Values estimated by a neural network for materials that may not exist (not simulated directly).

Within ML-HSE06 + SOC, In0.1875Al0.8125As/InAs0.375P0.625 on InAs0.8125Sb0.1875(001) (remark: this method failed a lab check) is found to have a valence band offset Ev(In₀.₁₈₇₅Al₀.₈₁₂₅As) − Ev(InAs₀.₃₇₅P₀.₆₂₅) of 0.01 eV.
the interface of GaP₀.₁₈₇₅Sb₀.₈₁₂₅ with AlAs₀.₅Sb₀.₅, pseudomorphic on In₀.₂₅Al₀.₇₅P(110) was studied in ML-HSE06 + SOC (remark: this method failed a lab check), where its valence band offset Ev(GaP₀.₁₈₇₅Sb₀.₈₁₂₅) − Ev(AlAs₀.₅Sb₀.₅) equals 0.77 eV.
The (101) surface of SbSeI (space group Pnma) was studied in ML-r2SCAN+rVV10, where its ionization potential (IP) equals 5.92 eV.
Within ML-r²SCAN, AgRhMn₆ (space group Amm2, #38) is found to have a ΔHf of -0.12 eV per atom.
Ru(0001) on Ga2O3(010) (β-gallia structure) was studied in ML-r2SCAN+rVV10 (remark: this method failed a lab check), where its W_sep equals 2.42 J m-2.
Within ML-r2SCAN+rVV10, amorphous W₂₈.₉Y₄.₃O₁₄N₅₂.₈ (remark: a learned potential made the glass) is found to have a volumetric mass density of 8.86 g/cm³.
monolayer GeSe supported on CoSi₂(110) was studied in ML-r2SCAN+rVV10 with HSE06 band edges (remark: this method failed a lab check), where its barrier height ΦBn equals 1.11 eV.
Within ML-r2SCAN with hybrid band edges, amorphous Hf0.6Sc0.4O2 on GaN (remark: a learned potential made the glass; this method failed a lab check) is found to have a conduction band discontinuity (barrier for electrons) of 1.87 eV.
Within ML-r²SCAN, ZnMg₂Sc (space group C2/m, #12) is found to have a K0 of 55 GPa.
the interface of Ge with Si₀.₁₂₅Ge₀.₈₄₃₇₅Sn₀.₀₃₁₂₅, pseudomorphic on Si(001) was studied in ML-HSE06 + SOC (remark: this method failed a lab check), where its valence band offset Ev(Ge) − Ev(Si₀.₁₂₅Ge₀.₈₄₃₇₅Sn₀.₀₃₁₂₅) equals 0.07 eV.
Within ML-r2SCAN+rVV10, a film of B₁₃C₂(011̄2) (R3̄m) on YScO₃(001) (Pnma) (remark: this method failed a lab check) is found to have a W_sep of 2.91 J m-2.
amorphous gallium-germanium-antimony (10 at.% Ga, 26 at.% Ge and 64 at.% Sb) was studied in ML-r2SCAN+D3 (remark: a learned potential made the glass), where its estimated Eg (without band tails) equals 1.09 eV.